A fitted model's guesses for materials that may not exist:

Fr2GeB4O9 [C2]
functional: ML-r²SCAN
CBM effective mass: 0.53 mₑ

cubic Nb3Al2C (110)/hexagonal MgB2 (10-11) junction
functional: ML-r2SCAN+rVV10
remark: this method failed a lab check
work of separation: 2.97 J/m^2

V3Rh contact to GaN (10-10)
functional: ML-r2SCAN with HSE06 band edges
remark: this method failed a lab check
Schottky barrier height for electrons: 0.72 eV

amorphous Sn53In23Zr13Al11 oxide
functional: ML-r2SCAN with HSE06's shift
remark: a learned potential made the glass; this method failed a lab check
predicted Tauc gap energy E_T: 2.85 eV

AlPb2Tl3O8 [Pmc21]
functional: ML-r²SCAN
shear modulus of elasticity: 33.6 GPa

AlPt5 [Cmmm]
functional: ML-r²SCAN
ħω_p: 4.73 eV

Pd2LiH4 [P-1]
functional: ML-r²SCAN
ħω_p: 5.11 eV

Rh2Ir2Hf2Y2La9 [P3m1]
functional: ML-r²SCAN
predicted band gap: 0.00 eV

ZrS2 monolayer on a Sb (0001) electrode
functional: ML-r2SCAN+rVV10
energy per unit area to separate the interface into unrelaxed slabs: 0.28 J/m^2

WIn2O4 [P-3m1]
functional: ML-r2SCAN+U
CBM effective mass: 1.17 mₑ

Sr6SbP2I3 [C2/m]
functional: ML-r2SCAN+rVV10
effective mass of a hole (m*_h): 2.42 mₑ

Mg5Mn2 [P4/mbm], (100) face
functional: ML-r²SCAN
WF: 3.57 eV

Co59W30H11 glass (ρ = 2.924 g/cm³)
functional: ML-r2SCAN+rVV10
remark: a learned potential made the glass
energy of formation from the elements: 0.45 eV per atom

amorphous Te66Si17Zr17 oxide
functional: ML-r2SCAN+rVV10
remark: a learned potential made the glass
energy of formation from the elements: -1.82 eV per atom

ZrCrBiO6 [P42nm]
functional: ML-r2SCAN+U and HSE06
static relative permittivity: 18.9

junction between Ga0.75Al0.25As and In0.125Al0.875P0.5625Sb0.4375, (001) orientation, at the in-plane lattice constant of InP
functional: ML-HSE06 + SOC
remark: this method failed a lab check
ΔE_c (In0.125Al0.875P0.5625Sb0.4375 relative to Al0.25Ga0.75As): 0.22 eV